Estimates from a network trained on simulations.

When GdCo6B2Pt3F2 [No. 129] is calculated with ML-DFT (r2SCAN), the volume per atom is 12.3 Å³/atom. We ran ML-r²SCAN+U on Cs3CaV2F9 [No. 164] and found that its volume per atom is 16.7 Å³/atom. When Al3ZnPSe4 [P3] is calculated with ML-r²SCANh, the volume per atom is 23.9 Å³/atom. When La5Ho2Sb [No. 55] is calculated with ML-DFT (r2SCAN), the volume per atom is 33.4 Å³/atom.